Machine-learning estimates, not calculations

[ML-predicted r²SCAN+rVV10] hexagonal TiB2(10-11)/monoclinic Ni3Sn4(100) stack: work of separation = 3.28 J/m²